Crystal	Space group	Theory	Result
YCr2C2	R-3m	ML-DFT (r2SCAN)	bulk modulus 149 GPa
KZnGaAl₂P₄	P3m1	ML-DFT (r2SCAN)	electronic permittivity by r2SCAN 7.52